Properties predicted by machine learning (not simulated directly).

Calculations on the Pd/Si(111) interface, with segregated Se with ML-r²SCAN with HSE06 band edges (remark: this method failed a lab check) yield a ΦBn of 0.43 eV. With ML-DFT-r2SCAN, we obtain for Ge21As40Te39 glass (remark: a learned potential made the glass) a static dielectric constant of 20.4. With ML-DFT-r2SCAN, we obtain for CaY2Sc in P4/mmm a Drude plasma energy ħΩ_p of 2.01 eV. With ML-DFT-r2SCAN, we obtain for Tl3Sb on amorphous Al2O3 (remark: a learned potential made the glass; this method failed a lab check) an effective metal work function of 3.86 eV.